Estimates, from a fitted model

compound | ML-estimated Debye temperature [K]
Ga<sub>2</sub>Ir<sub>5</sub>Pb: 237
HfNbMo: 273
Ce<sub>0.01</sub>Ho<sub>0.99</sub>: 190
PrInCu: 240
MnH7Si2Cl2NO2: 293
Cu3O12Ru4Sr: 495
ScCdAu<sub>2</sub> [No. 225]: 200
PtPS [No. 129]: 329